A machine-learned model estimated all of the following values to approximate the stated functional; they are not calculations or measurements. Some random noise has been added.

If estimated r2SCAN is used for the Sb(0001)/matlockite-type LaOBr(001) boundary decorated with Mg at 1.56 monolayer coverage (remark: not checked against measurements), the resulting relaxed separation work (lower of the values for leaving the impurity on the film or on the substrate) is about 0.0 J/m2.
The entry for Rh(001) in contact with spinel-type ZnAl2O4(001) across an interface containing N at a dose of 1.2e15 cm^-2 (remark: this method failed a lab check: a work of adhesion's change between two substrates) records the estimated r2SCAN+rVV10 relaxed work of separation (impurity left on the energetically preferred surface) as 0.6 J/m2.
Q: What is the estimated r2SCAN+rVV10 work of separation (relaxed, with the impurity staying on whichever surface gives the lower energy) for Be(0001) on MoB2(10-14) (rhombohedral MoB2 structure) with 10.0 Mn atoms per square nanometre trapped beneath the film (remark: this method has passed no lab check, and failed one on pairs that react)? A: about 4.81 J/m².
As for Ru(0001) bonded to zircon-type YVO4(100) with B at 1/4 monolayer coverage in between (remark: not checked against measurements), the film-substrate work of separation (including relaxation, with the impurity remaining on the surface where it is more stable) with estimated r2SCAN comes out at about 0.9 J/m².
The estimated r2SCAN value of the interfacial work of separation (both surfaces relaxed, impurity retained by the one that binds it more strongly) for the Mo(110)-on-orthorhombic perovskite-type LaScO3(001) interface carrying S impurities at 3.2e14 cm⁻² (remark: not checked against measurements) is 0.5 J/m2.
Method: estimated r2SCAN; property: relaxed adhesion energy (work per area to split the interface, minimized over which surface keeps the impurity); structure: Pt(111) on lithium niobate-type LiNbO3(11-20) with 12.2 Si atoms per square nanometre trapped beneath the film (remark: not checked against measurements); value: 0.42 J/m².
For the interface between Pt(111) and fluorite-type CeO2(111) containing 5.6 atoms/nm² of C (remark: this method failed a lab check: a work of adhesion's change between two substrates), the estimated r2SCAN+rVV10 film-substrate work of separation (including relaxation, with the impurity remaining on the surface where it is more stable) is 1.63 J/m².
This section concerns AgMg(110)/Mg-ended aluminium diboride-type MgB2(0001) with Si at 0.75 monolayer coverage between film and substrate (remark: not checked against measurements), whose work of separation in estimated r2SCAN is 1.6 J/m2.
For Ni(001) on rutile-type TiO2(110) with B impurities at 6.5e14 cm⁻² between them (remark: this method failed a lab check: a work of adhesion's change between two substrates), the relaxed interfacial work of separation expected from estimated r2SCAN+rVV10 is 1.80 J/m².
Evaluating the relaxed work of separation (cost per unit area of detaching the film, with the impurity on the more favourable face) for the Mg(0001)/LaB6(111) (calcium hexaboride structure) stack with B at a dose of 2.5e14 cm^-2 between the layers (remark: not checked against measurements) with estimated r2SCAN gives 1.34 J/m².
Estimated work of separation (relaxed, with the impurity staying on whichever surface gives the lower energy) for a layer of Rh(001) on a substrate of fluorite-type CaF2(111) with an amount of O equivalent to 0.13 ML sandwiched between them (remark: this method failed a lab check: a work of adhesion's change between two substrates) (estimated r2SCAN+rVV10): 0.7 J/m2.
Within the estimated r2SCAN+rVV10 approximation, the film-substrate work of separation (including relaxation, with the impurity remaining on the surface where it is more stable) for the NiAl(110)/Si-ended 312 MAX-type Ti3SiC2(0001) junction incorporating 7.8e14 atoms/cm² of S (remark: this method has passed no lab check, and failed one on pairs that react) takes the value 0.63 J/m².
For the work of separation after relaxation of In(101)/SrO(001) (rock salt structure) with F at a coverage of 0.62 ML between film and substrate (remark: this method failed a lab check: a work of adhesion's change between two substrates), estimated r2SCAN+rVV10 yields 1.4 J/m2.
Modelling an interface holding 8.7e14 atoms/cm² of Cl between Sb(0001) and B-ended aluminium diboride-type ZrB2(0001) (remark: not checked against measurements) with estimated r2SCAN, one finds that the interfacial work of separation (both surfaces relaxed, impurity retained by the one that binds it more strongly) is 0.0 J/m2.
